tetragonal Cu1 Sn2 Tb1 (P4/nmm) was studied in ML-PBEsol, where its bulk modulus equals 80 GPa.